compound & functional & electron barrier [eV] \\
\hline
CuZn(110) deposited on potassium chloride (001) & ML-r²SCAN+rVV10 with HSE06 band edges & 3.38 \\
vanadium(110) deposited on calcium molybdate (001) & ML-r²SCAN+rVV10 with HSE06 band edges & 0.57 \\
rhenium(0001) deposited on diamond-structured carbon(111) & ML-r²SCAN+rVV10 with HSE06 band edges & 4.06 \\
RuAl(110) on Al2SiO5(001) (andalusite structure) & ML-r²SCAN+rVV10 with HSE06 band edges & 3.54 \\
silver(111) deposited on lead fluoride (111) & ML-r²SCAN+rVV10 with HSE06 band edges & 2.25 \\
copper(111) deposited on Mg-terminated potassium magnesium fluoride (001) & ML-r²SCAN+rVV10 with HSE06 band edges & 4.87 \\
osmium(0001) deposited on Hf-terminated strontium hafnate (101) & ML-r²SCAN+rVV10 with HSE06 band edges & 2.89 \\
tantalum(110) deposited on 4H-structured silicon carbide (10$\bar{1}$0) & ML-r²SCAN+rVV10 with HSE06 band edges & 1.42 \\
Al(001) on Nb2O5(111) (B-type pentoxide structure) & ML-r²SCAN+rVV10 with HSE06 band edges & 0.31 \\
chromium(110) deposited on lanthanum oxybromide (001) & ML-r²SCAN+rVV10 with HSE06 band edges & 1.22 \\
tungsten(110) deposited on lanthanum phosphate (001) & ML-r²SCAN+rVV10 with HSE06 band edges & 2.98 \\
CuPd(110) deposited on barium oxide (001) & ML-r²SCAN+rVV10 with HSE06 band edges & 1.80 \\
copper(111) deposited on α-cristobalite-structured silica(111) & ML-r²SCAN+rVV10 with HSE06 band edges & 4.81 \\
palladium(111) deposited on BaO-terminated barium zirconate (001) & ML-r²SCAN+rVV10 with HSE06 band edges & 2.49 \\
tin(100) deposited on scandium disilicate (111) & ML-r²SCAN+rVV10 with HSE06 band edges & 2.20 \\
barium(110) deposited on barium oxide (001) & ML-r²SCAN+rVV10 with HSE06 band edges & 0.05 \\